Estimates for ideal, clean interfaces

We ran estimated r2SCAN+rVV10 on cubic RbCaF3(100) with a tetragonal HgCdTe2(001) [zincblende (100)] overlayer and found that its work of separation per unit area is 0.37 J m⁻². When cubic InSb(110) with a monoclinic Pt3Si(10-1) overlayer is calculated with estimated r2SCAN+rVV10 (remark: this method failed a lab check: work of separation), the work of separation per unit area is 1.71 J m⁻². When hexagonal MoN(10-11) with a hexagonal WC(10-11) overlayer is calculated with estimated r2SCAN+rVV10, the work of separation per unit area is 6.11 J m⁻². When double perovskite Ca3WO6(001) with a fluorite-type HgF2(100) overlayer is calculated with estimated r2SCAN+rVV10, the work of separation per unit area is 2.22 J m⁻². We ran estimated r2SCAN+rVV10 on F-43m CdTe(110) on Im-3 CoSb3(110) and found that its work of separation per unit area is 0.88 J m⁻². We ran estimated r2SCAN+rVV10 on kesterite Cu2ZnGeTe4(001) with a cubic Ti2C(100) overlayer (remark: this method failed a lab check: work of separation) and found that its work of separation per unit area is 2.28 J m⁻². We ran estimated r2SCAN+rVV10 on trigonal Pr2O2Se(01-11) with an orthorhombic CrB(111) overlayer (remark: this method failed a lab check: work of separation) and found that its work of separation per unit area is 1.74 J m⁻². We ran estimated r2SCAN+rVV10 on rhombohedral Bi(01-12) with a cubic ScSb(100) overlayer and found that its work of separation per unit area is 0.55 J m⁻². We ran estimated r2SCAN+rVV10 on monoclinic TaON(100) with an orthorhombic Ba2ZnBi2(010) overlayer and found that its work of separation per unit area is 1.07 J m⁻². We ran estimated r2SCAN+rVV10 on hexagonal BeO(10-10) with a bcc Mo(110) overlayer (remark: this method failed a lab check: work of separation) and found that its work of separation per unit area is 1.33 J m⁻². When tetragonal Nb4N5(100) with a trigonal TiSe2(0001) overlayer is calculated with estimated r2SCAN+rVV10, the work of separation per unit area is 1.05 J m⁻². When Pbcn V2C(110) on Pm-3m LiTl(100) is calculated with estimated r2SCAN+rVV10, the work of separation per unit area is 2.57 J m⁻².